Surrogate-model predictions:

| formula | space group | theory | remark | result |
|---|---|---|---|---|
| melt-quenched amorphous Y0.37Al0.28B0.18Si0.17OxNy (N/(N+O) = 0.32) | - | ML-r2SCAN+rVV10 | a learned potential made the glass | energy of formation ΔEf -2.7 eV atom⁻¹ |
| Sr32Nb4Al2Sn16Rh3 | No. 123 | ML-DD-r2SCANH | - | predicted band gap 0.4 eV |
| melt-quenched amorphous As48Ge13P8Se31 | - | ML-r2SCAN+rVV10 | a learned potential made the glass | E 24 GPa |
| La7Fe3Re2 intermetallic | No. 139 | ML-r2SCAN+rVV10 | - | plasma energy 2.3 eV |
| Dy2OSe2 | No. 62 | ML-r2SCAN meta-GGA | - | modulus of rigidity 34 GPa |
| TiAl(101)/BiOCl(001) interface | - | ML-r2SCAN+rVV10 | this method failed a lab check | work of separation 0.5 J/m² |
| junction between KTaO3 and NaNbO3, strained to SrTiO3 (001) | - | an ML model of a dielectric-dependent hybrid + SOC | this method failed a lab check | valence band step from the second layer to the first layer -0.1 eV |
| ScPtPd11 intermetallic | No. 183 | ML-r2SCAN meta-GGA | - | heat of formation -0.2 eV atom⁻¹ |
| NiAl(110) on Al2O3(100) (β-gallia structure) | - | ML-r2SCAN+rVV10 with HSE06 band edges | - | n-type Schottky barrier 2.8 eV |
| Sr2CaMg2 | P4/mbm | ML-r2SCAN meta-GGA | - | bulk modulus B0 20 GPa |
| a-Ti0.8Zr0.2O2/InSb stack | - | ML-r2SCAN with hybrid band edges | a learned potential made the glass; this method failed a lab check | conduction band step from the semiconductor to the insulator 1.8 eV |
| melt-quenched amorphous As42Ge20Se28Te10 | - | an ML model of a learned potential | - | ρ 4.6 g/cc |